Estimates from a network trained on simulations for real and hypothetical materials (not calculations):

compound, space group, functional, result
Cs₄PtO₄, C2/m, ML-DFT (r2SCAN), hole eff. mass 12.5 m0
Y₂TaO₃, Cmcm, ML-DFT (r2SCAN), estimated E_gap 0.00 eV